Task: estimate the ML-r2SCAN meta-GGA result for Ba6Sr (R-3m).
Answer: shear modulus 5.7 GPa

Task: estimate the ML-DFT (PBEsol) result for WBeCo2 (P2/m, no. 10).
Answer: shear modulus 120 GPa

Task: estimate the ML-r2SCAN meta-GGA result for Sn3SbF9 (Pbcm, no. 57).
Answer: shear modulus 8.4 GPa

Q: What does ML-r2SCAN meta-GGA give for Y2Cd2O5 (I4_1/amd, no. 141)?
A: The shear modulus is 39.7 GPa.

Task: estimate the ML-r2SCAN meta-GGA result for TbCrRe6SnPd2 (Cmmm, no. 65).
Answer: shear modulus 86 GPa

Task: estimate the ML-r2SCAN meta-GGA result for K3CaSb4O12 (Im-3m, no. 229).
Answer: shear modulus 108 GPa

Q: What does ML-r2SCAN meta-GGA give for CaMg6Zr (P4/mmm, no. 123)?
A: The shear modulus is 24.5 GPa.

Q: What does ML-r2SCAN meta-GGA give for BiLa3O6 (Ia-3, no. 206)?
A: The shear modulus is 39.2 GPa.

Task: estimate the ML-r2SCAN meta-GGA result for TiFe2GaC (Cmcm).
Answer: shear modulus 78 GPa

Task: estimate the ML-r2SCAN meta-GGA result for Hf2TaCoN2 (P4mm, no. 99).
Answer: shear modulus 142 GPa

Q: What does ML-r²SCAN+U give for Sm4FeAl3O12 (P4/nmm, no. 129)?
A: The shear modulus is 120 GPa.

Q: What does ML-r2SCAN meta-GGA give for Li4RhO4 (P2/c, no. 13)?
A: The shear modulus is 47.3 GPa.

Task: estimate the ML-r2SCAN meta-GGA result for Cr3Ag18Hg2Au (P-62c, no. 190).
Answer: shear modulus 30.8 GPa

Q: What does ML-r²SCAN+rVV10 give for K4ZrSe4 (P4_2/nmc, no. 137)?
A: The shear modulus is 7.5 GPa.

Task: estimate the ML-r2SCAN meta-GGA result for Tl2InGaTe4 (P6_3/mcm, no. 193).
Answer: shear modulus 12.2 GPa

Task: estimate the ML-r²SCAN+rVV10 result for KGeNbO5 (P-1).
Answer: shear modulus 44.8 GPa

Task: estimate the ML-r2SCAN meta-GGA result for uranium digermanide (Fd-3m, no. 227).
Answer: shear modulus 54 GPa

Q: What does ML-r2SCAN meta-GGA give for LaScZnAl (F-43m)?
A: The shear modulus is 34.6 GPa.

Task: estimate the ML-r²SCAN+U result for Mn2FeO3 (P2).
Answer: shear modulus 47.6 GPa

Task: estimate the ML-r²SCAN+rVV10 result for K2ZrGeO5 (Cmcm, no. 63).
Answer: shear modulus 48.2 GPa

Task: estimate the ML-r²SCAN+rVV10 result for Ag5Lu4S9 (I4/mmm).
Answer: shear modulus 31.1 GPa

Task: estimate the ML-r²SCAN+rVV10 result for RbTlS4 (P1, no. 1).
Answer: shear modulus 6.9 GPa

Task: estimate the ML-r²SCAN+U result for Sr6Ni2RuO12 (C2/m, no. 12).
Answer: shear modulus 65 GPa

Q: What does ML-r²SCAN+rVV10 give for AlGeAs (Imm2, no. 44)?
A: The shear modulus is 46.3 GPa.